All values below are estimates from a machine-learned model of what the named method would give, not calculations or measurements. Some random noise has been added.

With exchange and correlation described by ML-r2SCAN, the relaxed film-substrate work of separation for the Co(0001)/rock salt-type LiF(001) interface with S at an areal density of 14.3 nm^-2 (remark: not checked against measurements) is 0.2 J/m².
ML-r2SCAN | the Lu5Si3 (relaxed from COD 7222809)/Si(001) heterointerface hosting an extra Ta atom between lattice sites (remark: an idealized interface) | segregation energy (minimum dopant energy over interface sites minus its energy within the semiconductor) | -3.1 eV
Within the ML-HSE06 approximation, the pairing energy (neutral pair from neutral constituents, positive = bound) for Zr on Ge's site next to interstitial H in diamond-cubic Ge (Fd-3m) takes the value 1.4 eV.
For TiN(001) on HfO2(100) (polar orthorhombic hafnia type) with C impurities at 4.7e14 cm⁻² where the two meet (remark: not checked against measurements), the relaxed work of separation at the ML-r2SCAN level of theory is 1.32 J/m².
For reference, the ML-HSE06 association energy for neutral defects (isolated defects minus complex) for Hf on Ge's site next to Sb on Ge's site in zinc-blende SiGe (F-43m, an ordered alloy) is about 0.6 eV.
If ML-HSE06 is used for Pd on Ge's site next to Ru on Si's site in zinc-blende SiGe (F-43m, an ordered alloy), the resulting association energy (neutral defects, energy cost of separating the pair) is about 0.3 eV.
